Machine-learning estimates, not calculations

formula  functional  remark  result
tetragonal TaRu(110) covered by cubic CoAl(110)  ML-r2SCAN+rVV10  -  work of separation per unit area 4.6 J m⁻²
rhombohedral BiAlO3(11-20) covered by orthorhombic Ru2Si(010)  ML-r2SCAN+rVV10  this method failed a lab check: work of separation  work of separation per unit area 2.4 J m⁻²
Pm-3m Sr3SnO(110) on I4/mmm NbGa3(101)  ML-r2SCAN+rVV10  -  work of separation per unit area 1.5 J m⁻²
tetragonal LaCuOSe(100) covered by orthorhombic BaZnF4(010)  ML-r2SCAN+rVV10  -  work of separation per unit area 0.6 J m⁻²
rhombohedral TeO3(12-32) covered by hexagonal AuSn(10-11)  ML-r2SCAN+rVV10  this method failed a lab check: work of separation  work of separation per unit area 2.4 J m⁻²
Pm-3m NdCd(110) on Cmcm ScSi(001)  ML-r2SCAN+rVV10  -  work of separation per unit area 1.9 J m⁻²
hexagonal LaGa2(0001) covered by cubic MgPd(110)  ML-r2SCAN+rVV10  -  work of separation per unit area 2.3 J m⁻²
Pm-3m LiTl(100) on P4132 Nb3Al2C(100)  ML-r2SCAN+rVV10  -  work of separation per unit area 2.1 J m⁻²
Ir(001)/TiAl-terminated Ti3AlN(001) (antiperovskite type)  ML-r2SCAN+rVV10  this method has passed no lab check, and failed one on pairs that react  interface separation energy 5.6 J m⁻²
orthorhombic HfSi(210) covered by cubic ZrC(100)  ML-r2SCAN+rVV10  -  work of separation per unit area 2.1 J m⁻²
I4/mmm Ba2ZrO4(001) on R-3m KNdS2(0001)  ML-r2SCAN+rVV10  -  work of separation per unit area 0.3 J m⁻²
cubic SrSe(100) covered by cubic NdTe(100)  ML-r2SCAN+rVV10  this method failed a lab check: work of separation  work of separation per unit area 0.9 J m⁻²
cubic K2Pt(110) covered by cubic RuAl(110)  ML-r2SCAN+rVV10  this method failed a lab check: work of separation  work of separation per unit area 1.7 J m⁻²
rhombohedral Sb2Te3(0001) covered by cubic PdAs2(111)  ML-r2SCAN+rVV10  this method failed a lab check: work of separation  work of separation per unit area 0.9 J m⁻²
monoclinic TaON(100) covered by tetragonal Ir3Si(001)  ML-r2SCAN+rVV10  this method failed a lab check: work of separation  work of separation per unit area 2.1 J m⁻²
monoclinic Ni3Sn4(001) covered by hexagonal Be(0001)  ML-r2SCAN+rVV10  -  work of separation per unit area 2.2 J m⁻²
tetragonal TlSe(211) covered by tetragonal CdSnAs2(100)  ML-r2SCAN+rVV10  -  work of separation per unit area 0.6 J m⁻²
tetragonal Sr4As2O(001) covered by orthorhombic SrSi6N8(100)  ML-r2SCAN+rVV10  -  work of separation per unit area 2 J m⁻²
tetragonal Hf2Si(211) covered by cubic LaBi(100)  ML-r2SCAN+rVV10  -  work of separation per unit area 1.8 J m⁻²
C2/m In2Ge2O7(110) on Aea2 Si2CN4(100)  ML-r2SCAN+rVV10  -  work of separation per unit area 1.9 J m⁻²
cubic ThGe(100) covered by rhombohedral SrSn2As2(0001)  ML-r2SCAN+rVV10  -  work of separation per unit area 0.8 J m⁻²
Rh(001)/ReO3(110) (rhenium trioxide type)  ML-r2SCAN+rVV10  this method has passed no lab check, and failed one on pairs that react  interface separation energy 1.4 J m⁻²
cubic Nb(111) covered by cubic MgPd(100)  ML-r2SCAN+rVV10  -  work of separation per unit area 3.9 J m⁻²
cubic Sc2O3(100) covered by tetragonal Zr9S2(001)  ML-r2SCAN+rVV10  this method failed a lab check: work of separation  work of separation per unit area 2.1 J m⁻²
cubic Li2Se(111) covered by trigonal TiTe2(0001)  ML-r2SCAN+rVV10  this method failed a lab check: work of separation  work of separation per unit area 0.3 J m⁻²
Tl(0001) on CaMoO4(001) (scheelite structure)  ML-r2SCAN+rVV10  this method failed a lab check: a work of adhesion's change between two substrates  interface separation energy 0.4 J m⁻²
cubic CdS(110) covered by cubic Co2FeAl(110)  ML-r2SCAN+rVV10  this method failed a lab check: work of separation  work of separation per unit area 1.9 J m⁻²
cubic YPo(100) covered by hexagonal Zr3Al3C5(0001)  ML-r2SCAN+rVV10  -  work of separation per unit area 1.7 J m⁻²
hexagonal MoSe2(0001) covered by rhombohedral NiS(02-21)  ML-r2SCAN+rVV10  this method failed a lab check: work of separation  work of separation per unit area 0.4 J m⁻²
cubic Ag2O(100) covered by tetragonal NbTe4(100)  ML-r2SCAN+rVV10  this method failed a lab check: work of separation  work of separation per unit area 1.4 J m⁻²
rhombohedral RbYS2(0001) covered by trigonal Pd3P2S8(0001)  ML-r2SCAN+rVV10  -  work of separation per unit area 0.3 J m⁻²
Ga(010)/KBr(110) (rock salt type)  ML-r2SCAN+rVV10  this method failed a lab check: a work of adhesion's change between two substrates  interface separation energy 0.4 J m⁻²